Surrogate-model predictions

* cubic FeCo (110)/pyrite-type CuS₂ (100) stack: ML-predicted r2SCAN+rVV10 ideal work of separation 2.68 J/m^2
* MAX-phase Zr₂InN (101̄0)/cubic Rb₂O (110) stack: ML-predicted r2SCAN+rVV10 (remark: this method failed a lab check: work of separation) ideal work of separation 0.51 J/m^2
* orthorhombic Ca₂Ge (001)/perovskite GdGaO₃ (110) stack: ML-predicted r2SCAN+rVV10 ideal work of separation 1.22 J/m^2
* rhombohedral Ca₂PI (0001)/orthorhombic Y₃GaO₆ (110) stack: ML-predicted r2SCAN+rVV10 ideal work of separation 0.28 J/m^2
* WC-type ZrTe (101̄0)/monoclinic BiO₂ (100) stack: ML-predicted r2SCAN+rVV10 (remark: this method failed a lab check: work of separation) ideal work of separation 0.31 J/m^2
* cubic Cu₃Au (100)/rhombohedral Bi₄Se₃ (0001) stack: ML-predicted r2SCAN+rVV10 ideal work of separation 1.22 J/m^2
* P4/mmm K2PdCl4(100) on F-43m GaP(111)B: ML-predicted r2SCAN+rVV10 ideal work of separation 0.32 J/m^2
* rock-salt LiI (110)/orthorhombic Ca₂SnO₄ (010) stack: ML-predicted r2SCAN+rVV10 ideal work of separation 1.14 J/m^2
* CsCl-type PrHg (110)/rhombohedral BaSnF₆ (112̄0) stack: ML-predicted r2SCAN+rVV10 (remark: this method failed a lab check: work of separation) ideal work of separation 1.54 J/m^2
* P63/mmc Os(10-10) on P63/mmc ScTe(10-10): ML-predicted r2SCAN+rVV10 ideal work of separation 2.1 J/m^2
* orthorhombic VB (111)/cubic SrMg (100) stack: ML-predicted r2SCAN+rVV10 ideal work of separation 2.21 J/m^2
* AgMg(110) on Ta-ended Ta2AlC(0001) (211 MAX structure): ML-predicted r2SCAN+rVV10 (remark: this method has passed no lab check, and failed one on pairs that react) ideal work of separation 3.22 J/m^2
* cubic V₃Sn (100)/C-type Pr₂O₃ (100) stack: ML-predicted r2SCAN+rVV10 (remark: this method failed a lab check: work of separation) ideal work of separation 2.04 J/m^2
* tetragonal ZrH₂ (101)/orthorhombic NiSi (111) stack: ML-predicted r2SCAN+rVV10 ideal work of separation 2.81 J/m^2
* Pa-3 PdSb2(111) on R3m ZrCl2(0001): ML-predicted r2SCAN+rVV10 (remark: this method failed a lab check: work of separation) ideal work of separation 0.29 J/m^2
* Au (001)/Al-terminated AlB₂ (0001) (aluminium diboride structure) interface: ML-predicted r2SCAN+rVV10 (remark: this method has passed no lab check, and failed one on pairs that react) ideal work of separation 3.1 J/m^2
* cubic PdCu₃ (100)/cubic C (111) stack: ML-predicted r2SCAN+rVV10 (remark: this method failed a lab check: work of separation) ideal work of separation 3.85 J/m^2
* trigonal Ni₂In₃ (0001)/orthorhombic Cu₃Ge (100) stack: ML-predicted r2SCAN+rVV10 ideal work of separation 1.95 J/m^2
* Sr (111)/KTaO₃ (110) (cubic perovskite structure) interface: ML-predicted r2SCAN+rVV10 (remark: this method failed a lab check: a work of adhesion's change between two substrates) ideal work of separation 1.15 J/m^2
* C49 ZrSi₂ (021)/tetragonal Ti₂N (110) stack: ML-predicted r2SCAN+rVV10 ideal work of separation 3.72 J/m^2
* tetragonal CuAu (001)/orthorhombic Ca₂Ge (001) stack: ML-predicted r2SCAN+rVV10 (remark: this method failed a lab check: work of separation) ideal work of separation 2.29 J/m^2
* tetragonal WSi₂ (001)/rhombohedral B₆P (0001) stack: ML-predicted r2SCAN+rVV10 (remark: this method failed a lab check: work of separation) ideal work of separation 3.35 J/m^2
* P-3m1 ZrTe2(0001) on P6/mmm ThNi2(10-11): ML-predicted r2SCAN+rVV10 ideal work of separation 1.32 J/m^2
* cubic NiAl (111)/rhombohedral BaSiF₆ (101̄0) stack: ML-predicted r2SCAN+rVV10 (remark: this method failed a lab check: work of separation) ideal work of separation 0.38 J/m^2
* P4/mmm MnPd(110) on Fm-3m Ag(111): ML-predicted r2SCAN+rVV10 ideal work of separation 2.48 J/m^2
* tetragonal W₅Si₃ (100)/cubic NbC (100) stack: ML-predicted r2SCAN+rVV10 ideal work of separation 2.09 J/m^2
* orthorhombic InBr (010)/cubic ZrO₂ (111) stack: ML-predicted r2SCAN+rVV10 ideal work of separation 0.38 J/m^2
* tetragonal KAlF₄ (001)/orthorhombic GeAsSe (001) stack: ML-predicted r2SCAN+rVV10 ideal work of separation 0.13 J/m^2
* cubic Ir₃Ge₇ (100)/tetragonal BaO₂ (001) stack: ML-predicted r2SCAN+rVV10 (remark: this method failed a lab check: work of separation) ideal work of separation 1.25 J/m^2
* hexagonal Cr₂AlC (0001)/tetragonal TiAl₃ (101) stack: ML-predicted r2SCAN+rVV10 ideal work of separation 4.35 J/m^2
* orthorhombic Sr₂SnS₄ (100)/orthorhombic NaAlF₄ (010) stack: ML-predicted r2SCAN+rVV10 ideal work of separation 0.44 J/m^2
* tetragonal Ir₃Si (101)/tetragonal W₅Si₃ (101) stack: ML-predicted r2SCAN+rVV10 ideal work of separation 4.89 J/m^2